# A fitted model's guesses (not calculations)

## Si channel with an amorphous SiO1.71La0.19 dielectric
ML-r2SCAN with hybrid band edges results
remark: a learned potential made the glass; this method failed a lab check
conduction band step from Si to Si1O1.71La0.19: 2.6 eV

## Ge channel with an amorphous Al0.9Si0.1N1.03 dielectric
ML-r2SCAN with hybrid band edges results
remark: a learned potential made the glass; this method failed a lab check
conduction band step from Ge to Al0.9Si0.1N1.03: 1.7 eV

## amorphous Hf0.8P0.2O1.8N0.2 on InAs
ML-r2SCAN with hybrid band edges results
remark: a learned potential made the glass; this method failed a lab check
conduction band step from InAs to Hf0.8P0.2O1.8N0.2: 3.6 eV

## SiGe channel with an amorphous La0.9Al0.1O1.5 dielectric
ML-r2SCAN with hybrid band edges results
remark: a learned potential made the glass; this method failed a lab check
conduction band step from SiGe to La0.9Al0.1O1.5: 2.3 eV

## ML MoS2 channel with an amorphous Gd2O3 dielectric
ML-r2SCAN with hybrid band edges results
remark: a learned potential made the glass; this method failed a lab check
conduction band step from MoS2 to Gd2O3: 3.3 eV

## amorphous Ta0.6Y0.4O2.1 on monolayer MoSe2
ML-r2SCAN with hybrid band edges results
remark: a learned potential made the glass; this method failed a lab check
conduction band step from MoSe2 to Ta0.6Y0.4O2.1: 1.5 eV

## amorphous Al0.8Ti0.2O1.6 on Si
ML-r2SCAN with hybrid band edges results
remark: a learned potential made the glass; this method failed a lab check
conduction band step from Si to Al0.8Ti0.2O1.6: 0.9 eV

## InGaAs2 channel with an amorphous Ta0.6Zn0.4O1.63N0.18 dielectric
ML-r2SCAN with hybrid band edges results
remark: a learned potential made the glass; this method failed a lab check
conduction band step from InGaAs2 to Ta0.6Zn0.4O1.63N0.18: 2.2 eV

## amorphous Ge0.6Hf0.4O1.22N0.52 on monolayer WS2
ML-r2SCAN with hybrid band edges results
remark: a learned potential made the glass; this method failed a lab check
conduction band step from WS2 to Ge0.6Hf0.4O1.22N0.52: 0.8 eV

## 3C-SiC channel with an amorphous Hf0.6Sc0.4O1.8 dielectric
ML-r2SCAN with hybrid band edges results
remark: a learned potential made the glass; this method failed a lab check
conduction band step from 3C-SiC to Hf0.6Sc0.4O1.8: 2.5 eV

## GaN channel with an amorphous Sn0.8Ho0.2O1.9 dielectric
ML-r2SCAN with hybrid band edges results
remark: a learned potential made the glass; this method failed a lab check; 4f levels left out
conduction band step from GaN to Sn0.8Ho0.2O1.9: -0.8 eV

## GaN channel with an amorphous Al0.8Sm0.2O1.5 dielectric
ML-r2SCAN with hybrid band edges results
remark: a learned potential made the glass; this method failed a lab check; 4f levels left out
conduction band step from GaN to Al0.8Sm0.2O1.5: 2.3 eV

## GaN channel with an amorphous La0.8Y0.2O1.09N0.27 dielectric
ML-r2SCAN with hybrid band edges results
remark: a learned potential made the glass; this method failed a lab check
conduction band step from GaN to La0.8Y0.2O1.09N0.27: 0.8 eV

## GaN channel with an amorphous Lu0.9Ge0.1O1.45 dielectric
ML-r2SCAN with hybrid band edges results
remark: a learned potential made the glass; this method failed a lab check
conduction band step from GaN to Lu0.9Ge0.1O1.45: 1.3 eV

## amorphous BaSrO3 on InP
ML-r2SCAN with hybrid band edges results
remark: a learned potential made the glass; this method failed a lab check
conduction band step from InP to BaSrO3: 1.9 eV

## amorphous Si0.7Lu0.3O1.85 on GaN
ML-r2SCAN with hybrid band edges results
remark: a learned potential made the glass; this method failed a lab check
conduction band step from GaN to Si0.7Lu0.3O1.85: 3.3 eV

## Ga2AsP channel with an amorphous SiSe2 dielectric
ML-r2SCAN with hybrid band edges results
remark: a learned potential made the glass; this method failed a lab check
conduction band step from Ga2AsP to SiSe2: 1.4 eV

## Si channel with an amorphous Al0.5Be0.5O1.07N0.12 dielectric
ML-r2SCAN with hybrid band edges results
remark: a learned potential made the glass; this method failed a lab check
conduction band step from Si to Al0.5Be0.5O1.07N0.12: 1.9 eV

## Ge channel with an amorphous Ta0.9La0.1O2.4 dielectric
ML-r2SCAN with hybrid band edges results
remark: a learned potential made the glass; this method failed a lab check
conduction band step from Ge to Ta0.9La0.1O2.4: 1.7 eV

## SiGe channel with an amorphous Y0.6Al0.4O1.09N0.27 dielectric
ML-r2SCAN with hybrid band edges results
remark: a learned potential made the glass; this method failed a lab check
conduction band step from SiGe to Y0.6Al0.4O1.09N0.27: 1.8 eV

## Si3Ge channel with an amorphous AlO0.6N0.6 dielectric
ML-r2SCAN with hybrid band edges results
remark: a learned potential made the glass; this method failed a lab check
conduction band step from Si3Ge to Al1O0.6N0.6: 1.3 eV

## GaAs channel with an amorphous Tm0.9Sc0.1O1.5 dielectric
ML-r2SCAN with hybrid band edges results
remark: a learned potential made the glass; this method failed a lab check; 4f levels left out
conduction band step from GaAs to Tm0.9Sc0.1O1.5: 1.9 eV

## SiGe3 channel with an amorphous Cu0.7Ti0.3O1.3 dielectric
ML-r2SCAN with hybrid band edges results
remark: a learned potential made the glass; this method failed a lab check
conduction band step from SiGe3 to Cu0.7Ti0.3O1.3: 1.0 eV

## 4H-SiC channel with an amorphous Nb0.8Y0.2O2.3 dielectric
ML-r2SCAN with hybrid band edges results
remark: a learned potential made the glass; this method failed a lab check
conduction band step from 4H-SiC to Nb0.8Y0.2O2.3: -0.2 eV

## InP channel with an amorphous Hf0.8Si0.2O1.45N0.36 dielectric
ML-r2SCAN with hybrid band edges results
remark: a learned potential made the glass; this method failed a lab check
conduction band step from InP to Hf0.8Si0.2O1.45N0.36: 2.5 eV

## GaN channel with an amorphous Si0.6Nd0.4O1.8 dielectric
ML-r2SCAN with hybrid band edges results
remark: a learned potential made the glass; this method failed a lab check; 4f levels left out
conduction band step from GaN to Si0.6Nd0.4O1.8: 3.0 eV

## amorphous In0.8Si0.2O1.6 on monolayer WS2
ML-r2SCAN with hybrid band edges results
remark: a learned potential made the glass; this method failed a lab check
conduction band step from WS2 to In0.8Si0.2O1.6: -0.8 eV

## amorphous BGaO3 on GaN
ML-r2SCAN with hybrid band edges results
remark: a learned potential made the glass; this method failed a lab check
conduction band step from GaN to BGaO3: 2.1 eV

## amorphous Zr0.9Ba0.1O1.9 on GaN
ML-r2SCAN with hybrid band edges results
remark: a learned potential made the glass; this method failed a lab check
conduction band step from GaN to Zr0.9Ba0.1O1.9: 1.5 eV

## GaAs channel with an amorphous GaAcO3 dielectric
ML-r2SCAN with hybrid band edges results
remark: a learned potential made the glass; this method failed a lab check
conduction band step from GaAs to GaAcO3: 1.2 eV

## GaN channel with an amorphous LaFeO3 dielectric
ML-r2SCAN with hybrid band edges results
remark: a learned potential made the glass; this method failed a lab check
conduction band step from GaN to LaFeO3: 1.4 eV

## 4H-SiC channel with an amorphous Tb0.9Sc0.1O1.29N0.14 dielectric
ML-r2SCAN with hybrid band edges results
remark: a learned potential made the glass; this method failed a lab check; 4f levels left out
conduction band step from 4H-SiC to Tb0.9Sc0.1O1.29N0.14: -0.1 eV